amorphous 20.4In2O3–38.2SnO2–30.3HfO2–11.2Ga2O3 (mol%) was studied in ML-r2SCAN+rVV10 (remark: a learned potential made the glass), where its density (d) equals 7.17 g/cm^3.

Al2Ge2TeS (R3m) was studied in ML-r2SCAN+rVV10, where its G-modulus equals 22.8 GPa.

Within ML-r2SCAN+rVV10, amorphous 76In2O3–18Ga2O3–6Nb2O5 (mol%) (remark: a learned potential made the glass) is found to have a Young's modulus (Y) of 108 GPa.

Within ML-r2SCAN+rVV10 with HSE06 band edges, a lithium-on-magnesium substitution in ordered Mg0.25Hg0.75Te (P-43m) (in the growth that favours it most) (remark: further charges may be stable) is found to have an energy of defect formation with the Fermi level at the gap centre of 0.31 eV.

BaSi3 on amorphous SiO2 was studied in ML-r2SCAN meta-GGA (remark: a learned potential made the glass), where its work of separation with slabs frozen at the interface geometry equals 1.23 J/m².

Within ML-r2SCAN meta-GGA, ZrO2 with a BaLa metal gate, with 4.5 O/nm² at the interface (remark: a learned potential made the glass; this method failed a lab check) is found to have an effective gate work function φm,eff of 3.47 eV.

Within ML-r2SCAN meta-GGA, the (0 4 1) surface plane of Zr3Ni2Sn3 (Cmcm) is found to have an E_surf of 1.41 J/m².

Within ML-HSE06 hybrid DFT, TbErB4Ru6 (R-3m) (remark: 4f levels left out) is found to have an estimated band gap Eg of 0.00 eV.

Within ML-r2SCAN meta-GGA, PtV5Al4 (R-3m) is found to have a B0 of 137 GPa.

WSe2(0001) grown on IrO2(110) was studied in ML-r2SCAN+rVV10 (remark: this method failed a lab check), where its interface separation energy equals 0.53 J/m².

Within ML-r2SCAN with HSE06 band edges, MgIr2 on top of Cd2SeTe(110) (remark: this method failed a lab check) is found to have an Ec − EF at the interface of -0.24 eV.

Within ML-r2SCAN+rVV10, a-Ta0.62Y0.25Ca0.13O0.374N1.121 (remark: a learned potential made the glass) is found to have a density (d) of 7.67 g/cm^3.

MgBe2Zn3Se4O2 (P21) (at 300 K) was studied in ML-r2SCAN meta-GGA, where its isotope-pure lattice thermal conductivity (LTC) equals 9.2 W/m-K.

Within ML-r2SCAN+rVV10, HfSiS/ML α-In2Se3 (octahedral In down) is found to have an unrelaxed interfacial cleavage energy of 0.33 J/m².

C2/c Y2MoO6(100) on Pnma BaI2(100), fit 2 was studied in ML-r2SCAN+rVV10 (remark: this method failed a lab check), where its interface separation energy equals 0.65 J/m².

Bi7RhSb24S48 (Cm) was studied in ML-HSE06 hybrid DFT, where its estimated band gap Eg equals 1.45 eV.

A gallium antisite on the cobalt site in CoGaSe3 (Pnma) (in the growth that favours it most) was studied in ML-r2SCAN+rVV10 with HSE06 band edges (remark: further charges may be stable), where its energy of defect formation with the Fermi level at the gap centre equals 0.42 eV.

Within ML-r2SCAN meta-GGA, the (1 1 0) surface plane of MgAl2SnN4 (I-42m) is found to have an E_surf of 2.15 J/m².

Within ML-r2SCAN meta-GGA, Hf8MoAs2PtAu (Cmmm) is found to have a B0 of 153 GPa.

Within ML-r2SCAN meta-GGA, the (0001) surface plane of Ba3SrMg2W2O12 (R3m) is found to have an E_surf of 1.21 J/m².

H on S's site in Zn2OS (I-42d) was studied in ML-r2SCAN with HSE06 band edges (remark: further charges may be stable), where its acceptor ionization energy (0/1-) equals 2.51 eV.

An aluminum-on-magnesium substitution in ordered Mg0.5Cd0.5Te (R3m) was studied in ML-r2SCAN+rVV10 with HSE06 band edges (remark: further charges may be stable), where its (1+/0) donor level above the valence band equals 2.19 eV.

amorphous 42.5Al2O3–34.5Lu2O3–23WO3 (mol%) was studied in ML-r2SCAN+rVV10 (remark: a learned potential made the glass), where its density (d) equals 6.36 g/cm^3.

Sn3Te2S10 (P-1) was studied in ML-r2SCAN+rVV10, where its enthalpy of formation equals -0.25 eV per atom.

Within ML-r2SCAN+rVV10, amorphous 64GeO2–25ZrO2–11HfO2 (mol%) (remark: a learned potential made the glass) is found to have a density (d) of 4.89 g/cm^3.

The (103) surface of SrSb8NbGa26AlO5 (I4mm) was studied in ML-RPBE, where its Ead of H using RPBE equals -0.27 eV.

Within ML-r2SCAN meta-GGA, the Ru–P antisite pair in TmRuP (P-62m) (charge: 0) is found to have a formation energy of a close antisite pair of 3.14 eV.

a-Ge43Sb7Te50 was studied in an ML model of a learned potential, where its mass per unit volume equals 5.54 g/cm^3.

amorphous Al84H6N8Y2 at 2.153 g/cm³ was studied in ML-r2SCAN+rVV10 (remark: a learned potential made the glass), where its Young's modulus (Y) equals 96 GPa.

PdC6F5 (Cmcm) was studied in ML-r2SCAN and r2SCAN+rVV10, where its total (electronic + ionic) dielectric constant equals 3.81.

Within ML-r2SCAN+rVV10, amorphous 75.7ZrO2–13P2O5–11.3TiO2 (mol%) (remark: a learned potential made the glass) is found to have a density (d) of 4.54 g/cm^3.

Mg3Ti4GaNi4Rh4 (F-43m) was studied in ML-r2SCAN meta-GGA, where its bare plasma frequency ωpl equals 3.04 eV.